# Machine-learning estimates for known or invented materials

ML-r2SCAN+rVV10 with HSE06 band edges run on Fm-3m Cs2TeCl6(100)/P4_2/mnm SnO2(110) finished: conduction-band edge of Cs2TeCl6 above that of SnO2 = 1.84 eV
ML-r2SCAN run on Ca3LaZn4 [P4/mmm] finished: ε″ (interband, 1 eV) = 26.1
ML-r2SCAN run on Pr2ScCrAs4 [No. 10] finished: volume-normalised absorption cross-section of a small spherical particle in water over 400–700 nm = 11.8 μm²/μm³
ML-r2SCAN and r2SCAN+rVV10 run on Ba4Sb2O [No. 107] finished: refractive index anisotropy (Δn) = 0.120